About these data: all values are estimated by a machine-learned model of the named method and are neither calculated nor measured. Some random noise has been added.

Property: binding energy (cost of moving the two defects far apart, all species neutral); system: a substitutional P atom in the first coordination shell of a substitutional Cu atom in Ge; ML-HSE06 value: about 1.53 eV.
We consider P substituting for Si at an interface site in the Os (hcp)/Si(001) stack (remark: an idealized interface), for which the ML-r2SCAN segregation energy per dopant atom is about -0.5 eV.
According to ML-r2SCAN, the relaxed film-substrate work of separation for Au(001) on bixbyite-type Sc2O3(110) with 7.3e14 O atoms per square centimetre trapped beneath the film (remark: not checked against measurements) equals 1.0 J/m2.
ML-r2SCAN predicts the segregation energy (best interface site versus semiconductor bulk, negative values favour pile-up) for interstitial Mn at an interface site in the NiAs/SiGe(001) stack (remark: an idealized interface) to be about -2.3 eV.
Here the neutral-pair binding energy (positive when the pair is more stable than its separate neutral parts) for the nearest-neighbour pair of Be at a site normally held by Zn and Re at a site normally held by Zn in zinc-blende ZnTe is given by ML-HSE06 as about 0.64 eV.
Entry for an interface holding C at 0.44 monolayer coverage between Cr(110) and SrF2(111) (fluorite structure) (remark: not checked against measurements): ML-r2SCAN relaxed adhesion energy (work per area to split the interface, minimized over which surface keeps the impurity) = 0.4 J/m2.
Turning to Au(001) in contact with Sc2O3(110) (bixbyite structure) across an interface containing O at an areal density of 7.3 nm^-2 (remark: not checked against measurements), the ML-r2SCAN work of separation (relaxed, with the impurity staying on whichever surface gives the lower energy) amounts to about 0.9 J/m2.
The table lists the ML-HSE06 neutral-state binding energy for an extra Cr atom between lattice sites with Cl occupying one O site as its nearest neighbour in zircon, ZrSiO4 as -0.73 eV.
